cubic AgMn<sub>4</sub>Se<sub>8</sub>(111) surface (F-43m, No. 216) / ML-DFT-r2SCAN / work function 4.99 eV
trigonal Pr<sub>2</sub>AgCa<sub>3</sub> (P3m1, No. 156) / ML-DFT-PBEsol (remark: 4f levels left out) / predicted band gap 0.00 eV
tetragonal PbFeTe<sub>2</sub> (P4/mmm, No. 123), vacancy-mediated Fe self-diffusion, ion charge: 2, path: the easiest / ML-r²SCAN+rVV10 on a learned potential's paths / migration barrier 1.02 eV
monoclinic Ba<sub>3</sub>AgBiO<sub>6</sub> (C2, No. 5) / ML-r²SCANh / formation energy -2.00 eV per atom
tetragonal Pd<sub>2</sub>TiIn(001) surface (P4/mmm, No. 123) / ML-DFT-r2SCAN / work function 4.04 eV
MnTe(10-10)/Pt<sub>2</sub>Si(100) / ML-r²SCAN+rVV10 (remark: this method failed a lab check) / work of separation 1.47 J/m²
TiAl2 on AlN(0001) / ML-r²SCAN with HSE06 band edges (remark: this method failed a lab check) / electron barrier 2.83 eV
monoclinic Zn<sub>2</sub>(TeO<sub>3</sub>)F<sub>2</sub> (P2<sub>1</sub>, No. 4) / ML-r²SCAN+U (remark: without LO-TO splitting) / highest zone-center phonon 777 cm⁻¹
In<sub>0.0625</sub>Al<sub>0.0625</sub>Ga<sub>0.875</sub>As<sub>0.9375</sub>Sb<sub>0.0625</sub>/GaAsP (56.25% P) heterostructure, coherently strained to (001)-oriented InP / ML-HSE06 + spin-orbit coupling (remark: this method failed a lab check) / hole barrier from the first layer into the second 0.10 eV
ML PtSe<sub>2</sub>/Au(110) / ML-r²SCAN+rVV10 / unrelaxed work of separation 0.95 J/m²
orthorhombic BiVO<sub>4</sub> (Cmcm, No. 63), neutral Bi-site vacancy, Bi-rich / ML-DFT-r2SCAN / formation energy 6.97 eV
ZnSi2C2 (Cm) / ML-DFT-r2SCAN / bulk modulus 148 GPa